Neural-network predictions for known or invented materials (not simulated directly).

Calculations on Y6TiPtRhSe3 in C2/c with ML-r2SCAN+rVV10 yield a maximum Drude plasma frequency of 2.13 eV.
With ML-r2SCAN+rVV10, we obtain for ScTa2S6 in C2/m a maximum Drude plasma frequency of 3.81 eV.
Calculations on Zr2Ti2Zn3PdPt7 in No. 99 with ML-DFT-r2SCAN yield a maximum Drude plasma frequency of 3.90 eV.
With ML-DFT-r2SCAN, we obtain for Ca8RhPt2Bi in No. 10 a maximum Drude plasma frequency of 2.51 eV.